{"compound": "(01-12) Ga3ScTe6 surface", "space_group": "R-3", "system": "from the bulk band edges", "method": "ML-r2SCAN", "valence band maximum below the vacuum level [eV]": 5.35}
{"compound": "(010) BSe6Y3 surface", "space_group": "Cmc21", "method": "ML-r2SCAN+rVV10", "valence band maximum below the vacuum level [eV]": 5.73}
{"compound": "Sr5Zn9Ni3N3", "space_group": "I41/amd", "method": "ML-r2SCAN", "electrical resistivity at 300 K [micro-ohm cm]": 57}
{"compound": "MnZn3Zr4", "space_group": "P4/mmm", "method": "ML-r2SCAN", "electrical resistivity at 300 K [micro-ohm cm]": 56}
{"compound": "Al2BiS4", "space_group": "P4/nnc", "system": "interstitial silver atom (Ag_i), in the growth regime where the defect forms most readily", "method": "ML-r2SCAN with HSE06 band edges", "remark": "further charges may be stable", "formation energy for EF in the middle of the band gap [eV]": 0.76}
{"compound": "(121) FeN2Na3 surface", "space_group": "Ibam", "method": "ML-r2SCAN", "valence band maximum below the vacuum level [eV]": 1.80}
{"compound": "CuPd(110) on C(001) (diamond structure)", "method": "ML-r2SCAN+rVV10 with HSE06 band edges", "n-type SBH [eV]": 4.47}
{"compound": "Ca2GeO4", "space_group": "I-42d", "system": "Ge and Ca on each other's sites, charge: 0", "method": "ML-r2SCAN", "antisite pair formation energy (nearby sites) [eV]": 3.77}
{"compound": "InGaPd2Au2", "space_group": "Cmmm", "method": "ML-r2SCAN", "ΔHf [eV per atom]": -0.38}
{"compound": "crystalline Ta3AlC4 gate electrode on ZrO2, interfacial oxygen 2 nm⁻²", "method": "ML-r2SCAN", "remark": "a learned potential made the glass; this method failed a lab check", "effective work function [eV]": 4.24}
{"compound": "interface of MgZnO (6.25% Mg) with InAlN (18.75% In) on GaN(0001)", "method": "ML-HSE06 + spin-orbit coupling", "remark": "this method failed a lab check", "VBM of the first layer relative to the second layer [eV]": 0.35}
{"compound": "B6Mg", "space_group": "Pm-3m", "method": "ML-r2SCAN", "predicted band-gap energy [eV]": 0.06}
{"compound": "Ga2S3Y5", "space_group": "R-3m", "system": "neutral sulfur vacancy (VS), sulfur chemical potential at its upper limit", "method": "ML-r2SCAN", "E_form [eV]": 5.08}
{"compound": "glassy Co34Fe19B47", "method": "ML-r2SCAN", "remark": "a learned potential made the glass", "formation energy E_f [eV per atom]": -0.03}
{"compound": "Fe4Pt2Rh3", "space_group": "C2/m", "method": "ML-r2SCAN", "plasma frequency [eV]": 4.29}
{"compound": "PbZr0.5Ti0.5O3/PbTiO3 on SrTiO3(001)", "method": "an ML model of a dielectric-dependent hybrid + spin-orbit coupling", "remark": "this method failed a lab check", "CBM of the second layer relative to the first layer [eV]": -0.59}
{"compound": "Ag3AsS4", "space_group": "Pmn21", "method": "ML-r2SCAN", "ε(0)": 10.4}
{"compound": "Bi3F11Se2Sn2Sr", "space_group": "P1", "system": "neutral fluorine vacancy (VF), fluorine chemical potential at its upper limit", "method": "ML-r2SCAN+rVV10", "E_form [eV]": 4.52}
{"compound": "F15Se2Sr2Tl", "space_group": "P21/c", "method": "ML-r2SCAN", "ε(0)": 9.2}
{"compound": "AgPt3Zr4", "space_group": "P4/mmm", "method": "ML-r2SCAN", "shear modulus G [GPa]": 41.0}
{"compound": "film of hexagonal LiPd(10-10) on rhombohedral RbLuSe2(0001)", "method": "ML-r2SCAN+rVV10 with HSE06 band edges", "remark": "this method failed a lab check", "n-type SBH [eV]": 2.66}
{"compound": "(110) AlLi2Mg16Sc3 surface", "space_group": "P4/mmm", "method": "ML-r2SCAN", "work function [eV]": 3.59}
{"compound": "amorphous Y71Zr29 oxide", "method": "ML-r2SCAN+rVV10", "remark": "a learned potential made the glass", "E-modulus [GPa]": 121}
{"compound": "(001) NaO4Re surface", "space_group": "P-1", "method": "ML-r2SCAN", "surface energy per unit area [J m⁻²]": 0.17}
{"compound": "SrCa3O4", "space_group": "C2/m", "system": "interstitial H", "method": "an ML model of the study of a defect (r2SCAN, against HSE06's band edges)", "remark": "further charges may be stable", "E_form (mid-gap Fermi level, growth conditions favoring the defect) [eV]": 1.30}
{"compound": "interface of InGaP (31.25% In) with Al0.875Ga0.125As0.8125P0.1875 on GaAs(001)", "method": "ML-HSE06 + spin-orbit coupling", "remark": "this method failed a lab check", "VBM of the first layer relative to the second layer [eV]": 0.15}
{"compound": "AuBaCa", "space_group": "Pbca", "method": "ML-HSE06", "predicted band-gap energy [eV]": 0.00}
{"compound": "monolayer SnSe on Cu(111)", "method": "ML-r2SCAN+rVV10 with HSE06 band edges", "remark": "this method failed a lab check", "n-type SBH [eV]": 0.71}
{"compound": "ErSb/BAs(110) contact", "method": "ML-r2SCAN", "interfacial energy per unit area (γ_int) [J m⁻²]": 0.84}
{"compound": "Ir2Rh6Sn3W16Zn9", "space_group": "P2", "method": "ML-r2SCAN", "plasma frequency [eV]": 2.65}
{"compound": "CdLi2SnTe4", "space_group": "I-42m", "method": "ML-r2SCAN+rVV10", "ΔHf [eV per atom]": -0.62}
{"compound": "film of orthorhombic CuSe2(101) on rhombohedral KPrTe2(10-14)", "method": "ML-r2SCAN+rVV10 with HSE06 band edges", "remark": "this method failed a lab check; 4f levels left out", "n-type SBH [eV]": 1.39}